ML-r2SCAN predicts that Hf<sub>8</sub>ZrNb<sub>27</sub>Ga<sub>2</sub>Tc<sub>3</sub> [I4/mmm] has a Debye temperature θ<sub>D</sub> of 256 K. ML-r2SCAN predicts that Nb<sub>14</sub>RuCo [Cmmm] has a spectral reflectance R(λ) at 633 nm of 65.4 %. ML-r2SCAN predicts that CaAu<sub>2</sub>F<sub>8</sub> [I422] has an elastic tensor component C<sub>44</sub> of 20.4 GPa. ML-r2SCAN+rVV10 predicts that the (20-21) facet of NaAgS [P6<sub>3</sub>/mmc] (from the bulk band edges) has an electron affinity of 3.42 eV.